Machine-learning estimates (not simulated directly).

We ran ML-DFT-r2SCAN on a (111)-oriented Al₆C₅ surface [C2/m] and found that its ionization potential is 3.91 eV.
When C3H18N3K3O9S3 [R-3] is calculated with ML-DFT-HSE06, the predicted band gap is 4.73 eV.
We ran ML-DFT-r2SCAN on a (111)-oriented AlMoNd₂O₆ surface [P2₁/c] and found that its surface energy is 1.54 J/m².
When Sn2TeS [P21/m] is calculated with ML-r²SCAN+rVV10, the hole mass is 0.253 m_e.
We ran ML-DFT-r2SCAN on Pd3Hf on amorphous HfO2 with 7 O/nm² between them (remark: a learned potential made the glass) and found that its unrelaxed work of separation is 3.92 J/m².
When C₂NOTa₄ [R3̄m] is calculated with ML-DFT-r2SCAN, the bulk modulus is 291 GPa.
We ran ML-DFT-r2SCAN on a (010)-oriented Ca₃S₄SiY₂ surface [C2/m] and found that its work function is 3.04 eV.
When paired Rb-on-Ag and Ag-on-Rb antisites in Ag₃Gd₂RbTe₅ [Cmcm] (charge: 0) is calculated with ML-r²SCAN+rVV10, the energy to exchange two nearby atoms is 2.69 eV.